Machine-learning estimates, not calculations

compound & theory & remark & result \\
\hline
hexagonal Tm(0001) deposited on TaN(10$\bar{1}$1) [P$\bar{6}$2m] & ML-estimated r2SCAN+rVV10 & - & work per unit area to separate the interface into two free surfaces 3.8 J/m² \\
Ce(001) on ZrSi(210) (FeB structure) & ML-estimated r2SCAN+rVV10 & this method has passed no lab check, and failed one on pairs that react & reversible work per unit area to separate the interface into two free surfaces 2.32 J/m² \\
α-Ta(100) deposited on β-Mn-type Mo$_{3}$Al$_{2}$C(110) & ML-estimated r2SCAN+rVV10 & - & work per unit area to separate the interface into two free surfaces 4.76 J/m² \\
Pm-3m TbMg(100) on I41/amd Mg2NF(001) & ML-estimated r2SCAN+rVV10 & this method failed a lab check: work of separation & work per unit area to separate the interface into two free surfaces 1.54 J/m² \\
tetragonal Nb$_{3}$Si(100) deposited on cubic Nb$_{3}$Sn(100) & ML-estimated r2SCAN+rVV10 & - & work per unit area to separate the interface into two free surfaces 4.72 J/m² \\
CsCl-type HoMg(100) deposited on rhombohedral CuRhO$_{2}$(01$\bar{1}$2) & ML-estimated r2SCAN+rVV10 & this method failed a lab check: work of separation & work per unit area to separate the interface into two free surfaces 3.84 J/m² \\
cubic Fe$_{3}$O$_{4}$(111) deposited on rhombohedral InF$_{3}$(01$\bar{1}$2) & ML-estimated r2SCAN+rVV10 & this method failed a lab check: work of separation & work per unit area to separate the interface into two free surfaces 1.32 J/m² \\
Ta-terminated Ta$_{2}$B(001) with a Ca(001) overlayer & ML-estimated r2SCAN+rVV10 & this method has passed no lab check, and failed one on pairs that react & reversible work per unit area to separate the interface into two free surfaces 2.05 J/m² \\
orthorhombic Ti$_{6}$Ge$_{5}$(110) deposited on C49 HfGe$_{2}$(001) & ML-estimated r2SCAN+rVV10 & - & work per unit area to separate the interface into two free surfaces 2.56 J/m² \\
Ta$_{2}$Si(101) with an Au(001) overlayer & ML-estimated r2SCAN+rVV10 & this method has passed no lab check, and failed one on pairs that react & reversible work per unit area to separate the interface into two free surfaces 3.27 J/m² \\
cubic TbHg(110) deposited on fluorite-type DyH$_{2}$(110) & ML-estimated r2SCAN+rVV10 & - & work per unit area to separate the interface into two free surfaces 1.75 J/m² \\
cubic NaCl(100) deposited on rhombohedral NaLuS$_{2}$(0001) & ML-estimated r2SCAN+rVV10 & - & work per unit area to separate the interface into two free surfaces 0.4 J/m² \\
cubic VN(100) deposited on tetragonal CaO$_{2}$(001) & ML-estimated r2SCAN+rVV10 & this method failed a lab check: work of separation & work per unit area to separate the interface into two free surfaces 0.67 J/m² \\
hexagonal TaB$_{2}$(10$\bar{1}$2) deposited on NaCl-type NdTe(100) & ML-estimated r2SCAN+rVV10 & - & work per unit area to separate the interface into two free surfaces 2.17 J/m² \\
cubic Fe(110) deposited on cubic YIr$_{2}$(110) & ML-estimated r2SCAN+rVV10 & - & work per unit area to separate the interface into two free surfaces 3.96 J/m² \\
tetragonal HfH$_{2}$(101) deposited on orthorhombic Hf$_{3}$AlN(010) & ML-estimated r2SCAN+rVV10 & - & work per unit area to separate the interface into two free surfaces 3.14 J/m² \\